Machine-learning estimates, not calculations

surrogate r²SCAN+rVV10 gives Na(110) on Al2SiO5(101) (andalusite structure) (remark: this method failed a lab check: a work of adhesion's change between two substrates) an interfacial cleavage energy of 0.9 J m-2.

surrogate r²SCAN+rVV10 gives a NiSi<sub>2</sub>(111)/Pt(110) junction a work of separation (WoS) of 4.4 J m-2.

surrogate r²SCAN+rVV10 predicts that a MgAu(110)/Cd(0001) junction has a work of separation (WoS) of 1.3 J m-2.

surrogate r²SCAN+rVV10 gives a HgIn(10-14)/tetragonal MoO<sub>2</sub>(100) junction a work of separation (WoS) of 0.8 J m-2.

surrogate r²SCAN+rVV10 predicts that a BaMoO<sub>3</sub>(100)/CuAl(001) junction has a work of separation (WoS) of 2.7 J m-2.

surrogate r²SCAN+rVV10 gives a PbTi<sub>3</sub>O<sub>7</sub>(001)/hexagonal BN(0001) junction a work of separation (WoS) of 0.4 J m-2.

surrogate r²SCAN+rVV10 predicts that Al(001) bonded to KBr(001) (rock salt type) (remark: this method failed a lab check: a work of adhesion's change between two substrates) has an interfacial cleavage energy of 0.3 J m-2.

surrogate r²SCAN+rVV10 predicts that Rh(111) bonded to CaMoO<sub>4</sub>(001) (scheelite type) (remark: this method failed a lab check: a work of adhesion's change between two substrates) has an interfacial cleavage energy of 1 J m-2.